Task: estimate the ML-r²SCAN+rVV10 shifted to the HSE06 gap result for C16H26FeSe2Si2 (No. 2).
Answer: ideal solar cell efficiency for a 0.5 μm thick absorber with direct absorption only 0 %

Q: What does ML-r²SCAN shifted to the HSE06 gap give for LaBi3V4O16 (No. 21)?
A: The ideal solar cell efficiency for a 0.5 μm thick absorber with direct absorption only is 0 %.

Q: What does ML-r²SCAN shifted to the HSE06 gap give for NaMg2PtH8 (No. 164)?
A: The ideal solar cell efficiency for a 0.5 μm thick absorber with direct absorption only is 2 %.

Task: estimate the ML-r²SCAN+rVV10 shifted to the HSE06 gap result for C10H15N9Ge (P-1).
Answer: ideal solar cell efficiency for a 0.5 μm thick absorber with direct absorption only 0 %

Q: What does ML-r²SCAN shifted to the HSE06 gap give for RbAg(CrO4)2 (No. 2)?
A: The ideal solar cell efficiency for a 0.5 μm thick absorber with direct absorption only is 15 %.

Q: What does ML-r²SCAN shifted to the HSE06 gap give for Na2CdZrO4 (No. 10)?
A: The ideal solar cell efficiency for a 0.5 μm thick absorber with direct absorption only is 0 %.

Q: What does ML-r²SCAN+rVV10 shifted to the HSE06 gap give for C2H3CuN4S (P21/c)?
A: The ideal solar cell efficiency for a 0.5 μm thick absorber with direct absorption only is 1 %.

Task: estimate the ML-r²SCAN+rVV10 shifted to the HSE06 gap result for Cs3Ce3US8 (No. 166).
Answer: ideal solar cell efficiency for a 0.5 μm thick absorber with direct absorption only 8 %